Machine-learning estimates for materials that may not exist

[ML-r2SCAN meta-GGA] AgBi2WO8 (space group P63/mmc): energy of formation = -1.25 eV/atom